Estimates, from a fitted model

Columns: ML-estimated volume per atom [Å^3]; ML-estimated room-temperature thermal conductivity [W/(m K)]; ML-estimated rigidity modulus [GPa]; ML-estimated formation enthalpy [eV/atom]; ML-estimated volume modulus [gigapascals]
AgFeBrO: 18.62 1.71 15 -0.87 49.2
LiCa10Tb9Mg: 36.7 7.2 13 -0.06 26.6
BP2H4NO7: 9.79 1.70 22 -1.81 30.7
Ca3MoN4: 16.10 5.2 40 -1.12 82
K2Ru2NiH12O6F12: 10.91 1.30 13 -1.71 27.4
H2N (Fm-3m, #225): 7.85 5.1 7.5 -0.12 12.4
SrCdO2: 14.75 4.08 54 -2.21 108
CaCoPHO5: 10.63 2.61 44 -2.36 86